Q: What does ML-r2SCAN+U give for Nd2Dy2CuNiO8 [Pna21] (remark: 4f moments left out)?
A: The log moment slope with log volume is 0.1.

Q: What does ML-r2SCAN shifted to the HSE06 gap give for CdMgB2O5 [P21/c]?
A: The Abbe number is 60.

Q: What does ML-r²SCAN give for Rb2Pb2O3 [I213]?
A: The electron Frohlich coupling is 1.7.

Task: estimate the ML-r2SCAN+rVV10 result for BaB8C2N6 [Pnnm] (at 300 kelvin).
Answer: median free path (heat carriers) 26 nm